Compound, Space group, Theory, Remark, Estimated hydrostatic deformation potential of the lowest direct gap (dE/d ln V) [eV]
FeSr4AsO8, #4, ML-r2SCAN+U, -, -1.5
Fe7Li3F21, #148, ML-r2SCAN+U, -, 0.5
C17H17N3, #2, ML-r2SCAN+rVV10, -, 0.8
TaCrBa2O6, #225, ML-r²SCAN, -, 2.5
InYSe6O3, #13, ML-r2SCAN+rVV10, -, 1.9
SrSTe3, #14, ML-r2SCAN+rVV10, -, 2.1
MoCaSiO6, #163, ML-r²SCAN, -, -0.8
RhGaIn2O6, #71, ML-r2SCAN+rVV10, -, -4.3
SrBeMnGaO5, C2, ML-r2SCAN+U, -, -0.3
Sr4In2Te2Se5, P4/mbm, ML-r2SCAN+rVV10, -, 0.7
WTiHo2LiO8, #1, ML-r²SCAN, 4f levels left out, 1.4
LaSiAsO6, #188, ML-r²SCAN, -, -7.8
Ca3Ge2O8, #166, ML-r2SCAN+U, -, -3.0
C20H15N3O2, P-1, ML-r2SCAN+rVV10, -, 0.8
ScRbS2, #166, ML-r2SCAN+rVV10, -, 0.9
Na3AlS3, P21/c, ML-r²SCAN, -, -4.5